TiC on 6H-SiC(000-1) / ML-r2SCAN with HSE06 band edges (remark: this method failed a lab check) / electron barrier 0.13 eV
interface between Au3In and 3C-SiC(001) / ML-r2SCAN with HSE06 band edges (remark: this method failed a lab check) / electron barrier 0.40 eV